Neural-network predictions for materials that may not exist.

[ML-HSE06 + SOC] Ge/SiGe (40.625% Ge) grown on Si0.25Ge0.75(110) (remark: this method failed a lab check): conduction-band offset (second layer minus the first layer) = -0.19 eV
[ML-r2SCAN with HSE06 band edges] La3In on 6H-SiC(000-1) (remark: this method failed a lab check): n-type barrier height = 1.88 eV
[ML-r2SCAN+rVV10 with HSE06 band edges] 1L WSSe (S side down)/Au(100) (remark: this method failed a lab check): n-type barrier height = 0.66 eV
[ML-r2SCAN with hybrid band edges] amorphous B0.8Si0.2O1.6 on 4H-SiC (remark: a learned potential made the glass; this method failed a lab check): conduction-edge offset (insulator minus the semiconductor) = 3.73 eV
[ML-r²SCAN] KGdSiTe2Se2 (space group C2): electronic dielectric constant = 5.81
[an ML model of a learned potential] glassy 75Al2O3–25Ta2O5 (mol%): density ρ = 4.56 g/cc
[ML-r²SCAN] Y8Al7Ge12W7 (space group Im-3m): αV/3 at room temperature = 9.1 ×10⁻⁶ K⁻¹
[ML-r²SCAN] K3MgAl2Sb3Se8 (space group P-1): predicted bandgap energy = 1.52 eV
[ML-r2SCAN with HSE06 band edges] V3Si on a 4H-SiC(000-1) substrate (remark: this method failed a lab check): n-type barrier height = 1.28 eV
[ML-r2SCAN+rVV10 with HSE06 band edges] AlInP2(112) [zincblende (110)] covered by Fe3Si(111) (remark: this method failed a lab check): n-type barrier height = 1.04 eV
[ML-r2SCAN with HSE06 band edges] ErGa2 on a SiGe(110) substrate (remark: this method failed a lab check; 4f levels left out): n-type barrier height = 0.60 eV
[an ML model of a dielectric-dependent hybrid + SOC] β-(In0.125Ga0.875)2O3/β-AlIn0.25Ga0.75O3 grown on β-Al0.25In0.5Ga1.25O3(010) (remark: this method failed a lab check): valence-band offset (first layer minus the second layer) = 0.04 eV
[ML-r²SCAN] BiNbO3 (space group Pm-3m), (211) surface: vacuum work function = 3.88 eV
[ML-r²SCAN] K3LiCe2S6 (space group C2/m), V_S⁰ center, S-rich: E_f = 2.84 eV
[ML-HSE06 + SOC] In0.25Ga0.75As/In0.1875Al0.25Ga0.5625As0.75Sb0.25 on GaAs(001) (remark: this method failed a lab check): conduction-band offset (second layer minus the first layer) = 0.39 eV
[ML-r2SCAN+rVV10 with HSE06 band edges] W2MoSe6 (space group P-6m2), Mo on W's site, in the growth that favours it most (remark: further charges may be stable): defect formation energy with EF halfway between the VBM and CBM = -0.08 eV